Estimated by a model fitted to DFT

Q: What does ML-HSE06 give for tellurium substituting for silicon next to an extra, interstitial sodium atom in diamond cubic Si (space group Fd-3m) (remark: shallow levels aren't counted)?
A: The transition level above valence band (+3/+2) is 0.23 eV.

Task: estimate the ML-predicted HSE06 result for the Bi-on-Ge substitution and Te at a site normally held by Ge side by side in α-Ge (remark: shallow levels aren't counted).
Answer: (+3/+1) level measured from the valence band maximum 0.24 eV